Estimates from a network trained on simulations for known or invented materials.

With ML-HSE06, we obtain for ordered Mg0.25Hg0.25Zn0.5Te in I-42m an estimated band gap of 1.85 eV.
Calculations on Rb4Ag2VPSe8 in P1 with ML-GW (G₀W₀@r2SCAN) yield an estimated band gap of 2.45 eV.
With ML-HSE06, we obtain for Ni2IrO5 in C2/m an estimated band gap of 0.17 eV.
Calculations on CaTaO4 in P-1 with ML-DD-r2SCANH with spin-orbit coupling yield an estimated band gap of 6.64 eV.
Calculations on Mg2GaSbN4 in I-4 with ML-HSE06 yield an estimated band gap of 2.76 eV.
With ML-HSE06, we obtain for ordered GaSb0.125P0.875 in P3m1 an estimated band gap of 1.23 eV.
With ML-GW (G₀W₀@r2SCAN), we obtain for BaCr2O6 in R-3 an estimated band gap of 2.07 eV.
Calculations on CaHg16Cd15O32 in C2/m with ML-HSE06 yield an estimated band gap of 1.92 eV.
Calculations on LaPdTlSi2 in Pmma with ML-HSE06 yield an estimated band gap of 0.00 eV.
With ML-HSE06, we obtain for H28C38IBrN2 in Pnma an estimated band gap of 2.21 eV.
Calculations on KCoPb3O8 in Cm with ML-HSE06 yield an estimated band gap of 1.63 eV.
With ML-HSE06, we obtain for YbAl2Po4 in Amm2 an estimated band gap of 0.99 eV.
With ML-HSE06, we obtain for LuBeScSnO6 in P21 an estimated band gap of 5.88 eV.
Calculations on Li3ZrSc3Pb3S14 in R-3m with ML-HSE06 yield an estimated band gap of 1.15 eV.
Calculations on BaBeCuAg3F10 in P21/m with ML-HSE06 yield an estimated band gap of 1.35 eV.
With ML-HSE06, we obtain for Mg2La3Sb3O14 in R-3m an estimated band gap of 4.52 eV.
With ML-HSE06, we obtain for Sc7Au2Se2 in Imm2 an estimated band gap of 0.00 eV.
Calculations on B2P3N7 in P-421m with ML-DD-RSH-CAM with spin-orbit coupling yield an estimated band gap of 5.74 eV.
Calculations on Rb2Y2ZrIn4Te8S in P-1 with ML-HSE06 yield an estimated band gap of 0.84 eV.
With ML-HSE06, we obtain for Cs2NaIrF6 in Fm-3m an estimated band gap of 4.64 eV.
Calculations on Cu3Ir3Se2S4 in Aea2 with ML-HSE06 yield an estimated band gap of 0.87 eV.
With ML-DD-RSH-CAM with spin-orbit coupling, we obtain for K2PdH4 in I4/mmm an estimated band gap of 5.82 eV.
With ML-HSE06, we obtain for AcLaPr2Lu4O12 in Fm-3m (remark: 4f levels left out) an estimated band gap of 5.22 eV.
With ML-HSE06, we obtain for Li7Hf9Tl3Pd5 in P1 an estimated band gap of 0.00 eV.
With ML-HSE06, we obtain for C28H14F10N4 in P-1 an estimated band gap of 3.35 eV.
With ML-HSE06, we obtain for CaYAgSe3 in Cmcm an estimated band gap of 2.16 eV.
With ML-HSE06, we obtain for RuTeCl in C2/m an estimated band gap of 1.12 eV.
Calculations on LiMgGeOsO6 in Pnn2 with ML-HSE06 yield an estimated band gap of 2.42 eV.
With ML-HSE06, we obtain for Mg3Zn11S14 in P3 an estimated band gap of 3.55 eV.
With ML-HSE06, we obtain for CH5ZrSBr3 in P1 an estimated band gap of 3.54 eV.
Calculations on LaNiPt in C2/m with ML-HSE06 yield an estimated band gap of 0.00 eV.
With ML-HSE06, we obtain for PdInGaTe3 in Cmcm an estimated band gap of 0.00 eV.